Formula  Method  Remark  Φ_Bn [eV]
hexagonal La(0001) contact to hexagonal MoS2(0001), fit 2  ML-r2SCAN+rVV10 with HSE06 band edges  this method failed a lab check  0.51
cubic PdCu3(110) contact to c-BN(100), fit 2  ML-r2SCAN+rVV10 with HSE06 band edges  this method failed a lab check  3.75
rhombohedral Pt3Te4(0001) contact to cubic CdSe(110)  ML-r2SCAN+rVV10 with HSE06 band edges  this method failed a lab check  0.21
cubic LaSb(100) contact to cubic BaO(100)  ML-r2SCAN+rVV10 with HSE06 band edges  this method failed a lab check  0.48
Pm-3m BaNbO3(100) on C2/c CaAl4O7(11-1)  ML-r2SCAN+rVV10 with HSE06 band edges  this method failed a lab check  1.29
cubic SrHg(100) contact to tetragonal AlGaAs2(001) [zincblende (100)]  ML-r2SCAN+rVV10 with HSE06 band edges  this method failed a lab check  0.78
I-4 Ni3P(110) on Fm-3m CdO(100)  ML-r2SCAN+rVV10 with HSE06 band edges  this method failed a lab check  -0.89
D0a TaNi3(010) contact to cubic Y2O3(110)  ML-r2SCAN+rVV10 with HSE06 band edges  this method failed a lab check  1.47
orthorhombic SrRuO3(101) contact to orthorhombic ZnSiN2(100)  ML-r2SCAN+rVV10 with HSE06 band edges  this method failed a lab check  3.01
WC-type MoP(0001) contact to monoclinic Bi2Se3O10(110)  ML-r2SCAN+rVV10 with HSE06 band edges  this method failed a lab check  1.71
I4/mcm TiSb2(101) on P63mc CdSe(10-10)  ML-r2SCAN+rVV10 with HSE06 band edges  this method failed a lab check  0.07
Fm-3m Ag(110) on Pnma CuSbS2(001)  ML-r2SCAN+rVV10 with HSE06 band edges  this method failed a lab check  0.52
cubic TiW(100) [bcc (100)] contact to cubic Si(111)  ML-r2SCAN+rVV10 with HSE06 band edges  this method failed a lab check  0.39
tetragonal TiAl3(001) contact to trigonal SrMg2Bi2(0001)  ML-r2SCAN+rVV10 with HSE06 band edges  this method failed a lab check  0.37
cubic YPd3(100) contact to brownmillerite-type Ca2Al2O5(010)  ML-r2SCAN+rVV10 with HSE06 band edges  this method failed a lab check  1.83
Fm-3m Ag(100) on Fd-3m MgAl2O4(110)  ML-r2SCAN+rVV10 with HSE06 band edges  this method failed a lab check  3.36
fcc Co(110) contact to cubic InSb(100)  ML-r2SCAN+rVV10 with HSE06 band edges  this method failed a lab check  0.01
hexagonal TaSi2(10-10) contact to monoclinic Ta2O5(100)  ML-r2SCAN+rVV10 with HSE06 band edges  this method failed a lab check  0.48
hexagonal NbAu2(11-20) contact to cubic InP(100)  ML-r2SCAN+rVV10 with HSE06 band edges  this method failed a lab check  0.58
hexagonal Sr(10-10) contact to orthorhombic BaB2Se6(001)  ML-r2SCAN+rVV10 with HSE06 band edges  this method failed a lab check  0.79
I4/mcm Ta2Ni(101) on Immm Sr2PdO3(001)  ML-r2SCAN+rVV10 with HSE06 band edges  this method failed a lab check  0.43
CsCl-type NdZn(100) contact to cubic SiC2N4(100), fit 2  ML-r2SCAN+rVV10 with HSE06 band edges  this method failed a lab check; 4f levels left out  2.11
Fm-3m YSe(100) on I-42m Cu2HgSiTe4(110), fit 3  ML-r2SCAN+rVV10 with HSE06 band edges  this method failed a lab check  0.25
orthorhombic TiGe2(111) contact to hexagonal BaNiO3(10-10)  ML-r2SCAN+rVV10 with HSE06 band edges  this method failed a lab check  0.72